# Machine-learning estimates for materials that may not exist

Calculations on an YZn3/gallium nitride (10-10) Schottky junction with ML-r2SCAN with HSE06 band edges (remark: this method failed a lab check) yield an n-type barrier height of 0.93 eV.
Calculations on ZrVSi on CdZnTe2(001) with ML-r2SCAN with HSE06 band edges (remark: this method failed a lab check) yield an n-type barrier height of 0.74 eV.
Calculations on a nickel monoaluminide/silicon(111) Schottky junction, with interfacial Ge with ML-r2SCAN with HSE06 band edges (remark: this method failed a lab check) yield an n-type barrier height of 0.48 eV.
With ML-r2SCAN with HSE06 band edges, we obtain for a MoRh3/β-Ga2O3(-201) Schottky junction (remark: this method failed a lab check) an n-type barrier height of 0.75 eV.
With ML-r2SCAN with HSE06 band edges, we obtain for a Ca2In/H-terminated diamond(100) Schottky junction (remark: this method failed a lab check) an n-type barrier height of 3.64 eV.
Calculations on a RhSn2/AlGaN2(000-1) Schottky junction with ML-r2SCAN with HSE06 band edges (remark: this method failed a lab check) yield an n-type barrier height of 2.63 eV.
With ML-r2SCAN with HSE06 band edges, we obtain for a Rh3Te2/silicon(100) Schottky junction, with interfacial Se (remark: this method failed a lab check) an n-type barrier height of 0.48 eV.
Calculations on a strontium monogermanide/cadmium selenide (10-10) Schottky junction with ML-r2SCAN with HSE06 band edges (remark: this method failed a lab check) yield an n-type barrier height of -0.49 eV.
Calculations on a vanadium aluminum carbide/O-terminated diamond(111) Schottky junction with ML-r2SCAN with HSE06 band edges (remark: this method failed a lab check) yield an n-type barrier height of 3.49 eV.
Calculations on MgB2 on SiGe(001) with ML-r2SCAN with HSE06 band edges (remark: this method failed a lab check) yield an n-type barrier height of 0.56 eV.
Calculations on PdAs2 on Si(111) with ML-r2SCAN with HSE06 band edges (remark: this method failed a lab check) yield an n-type barrier height of 0.62 eV.
Calculations on a Ti3Sb/β-Ga2O3(001) Schottky junction with ML-r2SCAN with HSE06 band edges (remark: this method failed a lab check) yield an n-type barrier height of -0.15 eV.